Machine-learning estimates for real and hypothetical materials.

We ran ML-r2SCAN with HSE06 band edges on a NbCrN/β-Ga₂O₃(010) stack (remark: this method failed a lab check) and found that its electron barrier is 0.30 eV.
We ran ML-r2SCAN with HSE06 band edges on PdSn4 on SiGe(001) (remark: this method failed a lab check) and found that its electron barrier is 0.77 eV.
We ran ML-r2SCAN with HSE06 band edges on a LaZn₄/β-Ga₂O₃(100) stack (remark: this method failed a lab check) and found that its electron barrier is 0.10 eV.
We ran ML-r2SCAN with HSE06 band edges on a Nb₃Os/GaN(0001̄) stack (remark: this method failed a lab check) and found that its electron barrier is 0.86 eV.